Formula  Space group  Case  Functional  Remark  Result
EuGdO8V2(0 0 1) surface  No. 119  from the bulk band edges  ML-HSE06  -  VBM depth below vacuum 8.74 eV
arsenic pentoxide (100)/PrSF (001) heterostructure  -  -  ML-r2SCAN+rVV10 with HSE06 band edges  4f levels left out  valence-band offset (As2O5 minus PrSF) -2.32 eV
Br3Ga2I6Na3  No. 4  -  ML-r2SCAN+U+rVV10  -  conduction-band effective mass 0.82 m0
Hf3PtSn(3 0 1) surface  No. 62  -  ML-r2SCAN+rVV10  -  WF 4.06 eV